Within ML-r2SCAN+rVV10, Al(111) on Li2SiO3(100) (lithium metasilicate structure) (remark: this method failed a lab check) is found to have a work of separation of 0.4 J/m2.
the MoO₂(1̄01) (tugarinovite structure)–RuAl(110) interface was studied in ML-r2SCAN+rVV10 (remark: this method failed a lab check), where its work of separation equals 2.1 J/m2.
Within ML-r2SCAN+rVV10, the NbC(110) (rock salt structure)–Au(111) interface (remark: this method failed a lab check) is found to have a work of separation of 2.8 J/m2.
the MgB-terminated MgB₂(101̄4) (aluminium diboride structure)–Ag(111) interface was studied in ML-r2SCAN+rVV10 (remark: this method failed a lab check), where its work of separation equals 1.9 J/m2.
the Ti-terminated Ti₂GaC(0001) (211 MAX structure)–TiN(001) interface was studied in ML-r2SCAN+rVV10 (remark: this method failed a lab check), where its work of separation equals 3.0 J/m2.
the HfC(110) (rock salt structure)–Sn(100) interface was studied in ML-r2SCAN+rVV10 (remark: this method failed a lab check), where its work of separation equals 2.7 J/m2.
the LaB₆(111) (calcium hexaboride structure)–AgMg(110) interface was studied in ML-r2SCAN+rVV10 (remark: this method failed a lab check), where its work of separation equals 1.4 J/m2.
Within ML-r2SCAN+rVV10, the WB(110) (α-MoB structure)–Co(0001) interface (remark: this method failed a lab check) is found to have a work of separation of 4.2 J/m2.
Within ML-r2SCAN+rVV10, the NbB(010) (CrB structure)–Tl(0001) interface (remark: this method failed a lab check) is found to have a work of separation of 2.2 J/m2.
Within ML-r2SCAN+rVV10, the Ti₂N(110) (anti-rutile structure)–Rh(001) interface (remark: this method failed a lab check) is found to have a work of separation of 4.9 J/m2.
the B-terminated MoB₂(0001) (rhombohedral MoB₂ structure)–Sb(0001) interface was studied in ML-r2SCAN+rVV10 (remark: this method failed a lab check), where its work of separation equals 0.9 J/m2.
the LaB₆(111) (calcium hexaboride structure)–Cr(110) interface was studied in ML-r2SCAN+rVV10 (remark: this method failed a lab check), where its work of separation equals 3.0 J/m2.
Within ML-r2SCAN+rVV10, the SrMoO₃(110) (cubic perovskite structure)–Zn(0001) interface (remark: this method failed a lab check) is found to have a work of separation of 1.0 J/m2.
the NbC(001) (rock salt structure)–Cd(0001) interface was studied in ML-r2SCAN+rVV10 (remark: this method failed a lab check), where its work of separation equals 1.1 J/m2.
Within ML-r2SCAN+rVV10, the GaPO₄(011̄2) (berlinite structure)–Ag(111) interface (remark: this method failed a lab check) is found to have a work of separation of 0.7 J/m2.
the Li₂O(111) (antifluorite structure)–La(111) interface was studied in ML-r2SCAN+rVV10 (remark: this method failed a lab check), where its work of separation equals 0.6 J/m2.